RbPrS2 [Fd-3m] / ML-r2SCAN+rVV10 / CBM effective mass: 0.53 mₑ
CrRhBr<sub>4</sub>F<sub>2</sub> [C2] / ML-r2SCAN+U+rVV10 / CBM effective mass: 2.28 mₑ
LiInGe<sub>2</sub>O<sub>6</sub> [C2/c] / ML-r2SCAN meta-GGA / CBM effective mass: 0.36 mₑ
NaTl<sub>2</sub>In<sub>3</sub>F<sub>12</sub> [R-3m] / ML-r2SCAN meta-GGA / CBM effective mass: 0.94 mₑ
Be2B2PN5 [C2] / ML-r2SCAN meta-GGA / CBM effective mass: 0.52 mₑ
MgBeBr<sub>4</sub> [I4<sub>1</sub>/amd] / ML-r2SCAN meta-GGA / CBM effective mass: 0.35 mₑ
CsCuFeF<sub>6</sub> [P-1] / ML-r2SCAN+U / CBM effective mass: 17.8 mₑ
Sr2GeAs4 [I-42d] / ML-r2SCAN meta-GGA / CBM effective mass: 0.53 mₑ
Au<sub>3</sub>SbS<sub>4</sub> [Pmn2<sub>1</sub>] / ML-r2SCAN meta-GGA / CBM effective mass: 0.46 mₑ
Nd<sub>3</sub>ReO<sub>7</sub> [Cmcm] / ML-r2SCAN meta-GGA / CBM effective mass: 4.3 mₑ
KLiZnO<sub>2</sub> [C2/m] / ML-r2SCAN meta-GGA / CBM effective mass: 0.41 mₑ
Ag4MnSb2S6 [P21/c] / ML-r2SCAN meta-GGA / CBM effective mass: 0.73 mₑ